Predictions of a model fitted to DFT for materials that may not exist

With ML-r2SCAN, we obtain for AcO2 (actinium oxide) (space group C2/c, monoclinic) (remark: without LO-TO splitting) a highest zone-center phonon of 787 cm⁻¹.